Output of a DFT surrogate for real and hypothetical materials (not calculations):

ML-r2SCAN+rVV10 gives Sr-terminated SrHfO₃ (101) with a CuPd (110) overlayer (remark: this method failed a lab check) a work of separation of 1.16 J m-2.

ML-r2SCAN+rVV10 gives B-terminated AlB₂ (0001) with a Pt (001) overlayer (remark: this method failed a lab check) a work of separation of 4.66 J m-2.

ML-r2SCAN+rVV10 predicts that C-terminated Ti₃AlC (111) with a Re (0001) overlayer (remark: this method failed a lab check) has a work of separation of 5.31 J m-2.

ML-r2SCAN+rVV10 predicts that La-terminated La₂SiO₅ (010) with a Sn (100) overlayer (remark: this method failed a lab check) has a work of separation of 0.60 J m-2.

ML-r2SCAN+rVV10 predicts that TiSi (110) with a CuZn (110) overlayer (remark: this method failed a lab check) has a work of separation of 2.53 J m-2.

ML-r2SCAN+rVV10 gives Pd(111) on TiO2(110) (rutile structure) (remark: this method failed a lab check) a work of separation of 1.09 J m-2.

ML-r2SCAN+rVV10 predicts that ThO₂ (111) with a Sn (100) overlayer (remark: this method failed a lab check) has a work of separation of 0.55 J m-2.

ML-r2SCAN+rVV10 predicts that Sb(0001) on Sb2O3(100) (valentinite structure) (remark: this method failed a lab check) has a work of separation of 0.19 J m-2.

ML-r2SCAN+rVV10 gives WC-terminated W₂C (110) with a La (111) overlayer (remark: this method failed a lab check) a work of separation of 3.54 J m-2.

ML-r2SCAN+rVV10 predicts that Sr(111) on YB6(111) (calcium hexaboride structure) (remark: this method failed a lab check) has a work of separation of 1.40 J m-2.

ML-r2SCAN+rVV10 gives Mo(110) on CeO2(111) (fluorite structure) (remark: this method failed a lab check) a work of separation of 2.49 J m-2.

ML-r2SCAN+rVV10 predicts that Mo₂N (100) with a NiAl (110) overlayer (remark: this method failed a lab check) has a work of separation of 3.09 J m-2.

ML-r2SCAN+rVV10 predicts that Al-terminated Nb₂AlC (0001) with an Au (111) overlayer (remark: this method failed a lab check) has a work of separation of 3.28 J m-2.

ML-r2SCAN+rVV10 predicts that KCl (001) with a Cu₃Au (111) overlayer (remark: this method failed a lab check) has a work of separation of 0.39 J m-2.

ML-r2SCAN+rVV10 predicts that Mo₂C (101) with a Rh (001) overlayer (remark: this method failed a lab check) has a work of separation of 4.77 J m-2.

ML-r2SCAN+rVV10 gives baddeleyite-type HfO₂ (1̄11) with a Zn (0001) overlayer (remark: this method failed a lab check) a work of separation of 0.63 J m-2.

ML-r2SCAN+rVV10 gives Ta-terminated Ta₂N (0001) with a Rh (111) overlayer (remark: this method failed a lab check) a work of separation of 6.46 J m-2.

ML-r2SCAN+rVV10 predicts that Sc₂Si₂O₇ (110) with a Ta (110) overlayer (remark: this method failed a lab check) has a work of separation of 1.62 J m-2.

ML-r2SCAN+rVV10 gives LiCl (001) with a Pt (111) overlayer (remark: this method failed a lab check) a work of separation of 0.51 J m-2.

ML-r2SCAN+rVV10 predicts that B-terminated ReB₂ (0001) with a Ga (010) overlayer (remark: this method failed a lab check) has a work of separation of 1.58 J m-2.

ML-r2SCAN+rVV10 predicts that InTaO₄ (1̄11) with an In (101) overlayer (remark: this method failed a lab check) has a work of separation of 0.72 J m-2.

ML-r2SCAN+rVV10 predicts that Rh(111) on ZrO2(110) (polar orthorhombic hafnia structure) (remark: this method failed a lab check) has a work of separation of 1.84 J m-2.

ML-r2SCAN+rVV10 predicts that Ti-terminated Ti₂SnC (0001) with an Al (111) overlayer (remark: this method failed a lab check) has a work of separation of 3.79 J m-2.

ML-r2SCAN+rVV10 predicts that AlF₃ (112̄0) with an Au (111) overlayer (remark: this method failed a lab check) has a work of separation of 0.25 J m-2.